Machine-learning estimates, not calculations

When I on O's site next to Y on Hf's site in monoclinic HfO2 (P21/c) is calculated with ML-predicted HSE (remark: shallow levels aren't counted), the transition level above valence band (+6/+4) is 0.44 eV.